crystal  functional  remark  barrier height Φ<sub>Bn</sub> [eV]
Pnnm NiSb2(010) on Fm-3m K2Se(111)  ML-r2SCAN+rVV10 with HSE06 band edges  this method failed a lab check  2.28